According to ML-r2SCAN with HSE06 band edges, Mo$_2$B in contact with BP(110) (remark: this method failed a lab check) has an electron injection barrier of 1.26 eV.
According to ML-r2SCAN with HSE06 band edges, PdPb$_2$ in contact with SiGe(110) (remark: this method failed a lab check) has an electron injection barrier of 0.79 eV.